# Machine-learning estimates for materials that may not exist (not simulated directly)

ML-r²SCAN run on RaCu7P2O9 in P2/m, neutral radium monovacancy, under radium-rich conditions finished: energy of formation = 5.87 eV
ML-r2SCAN+rVV10 with HSE06 band edges run on rutile RuO2(100)/tetragonal SrO2(001) interface (remark: this method failed a lab check) finished: n-type Schottky barrier = 3.87 eV
ML-GGA-PBEsol run on Ti3Cr2Si3 in Cmcm finished: modulus of rigidity (G) = 94 GPa
ML-r2SCAN with HSE06 band edges run on AuGa/AlGaN2(000-1) Schottky junction (remark: this method failed a lab check) finished: n-type Schottky barrier = 2.07 eV
ML-HSE run on SrCu2SnTe4 in P3_121 finished: estimated band-gap energy = 0.88 eV
ML-r2SCAN with HSE06's shift run on amorphous Al93Zr7 oxide (remark: a learned potential made the glass; this method failed a lab check) finished: estimated Tauc gap = 5.70 eV
ML-HSE run on Sr5GeP2 in Pnma, tin replacing strontium (remark: further charges may be stable) finished: (0/+) defect level above the top of the valence band = 0.42 eV
ML-r²SCAN run on Na3SiB3O8 in P-1 finished: high-frequency dielectric constant = 2.40
ML-r²SCAN run on Ba2TaO3N in Cmcm (remark: without LO-TO splitting) finished: ω_max(Γ) = 875 cm⁻¹
ML-r²SCAN run on La4Ag7Sn6 in C2/m finished: formation enthalpy = -0.54 eV/atom
an ML model of the study of a defect (r2SCAN, against HSE06's band edges) run on Mg2Fe6IrO13 in C2/m, Au on Fe's site (remark: further charges may be stable) finished: defect formation energy (DFE) with E_F at the center of the band gap, under defect-favoring growth conditions = 1.93 eV
ML-r2SCAN+rVV10 run on AcSb3Te6 in P2_1/m, (100) slab finished: surface formation energy = 0.27 J/m2
ML-r2SCAN+rVV10 run on monolayer MoSSe (Se side down) on ZrSiSe finished: unrelaxed interfacial cleavage energy = 0.30 J/m2
ML-B3LYP run on InFeO3 in P6_3/mmc finished: static ε_r = 15.1
ML-r²SCAN run on YZnPO in P4/nmm finished: isotopically pure average lattice thermal conductivity at room temperature (r2SCAN, BTE) = 7.8 W/m·K
ML-DD-r2SCANH with spin-orbit coupling run on Cu2InGaS4 in I-4 finished: estimated band-gap energy = 1.68 eV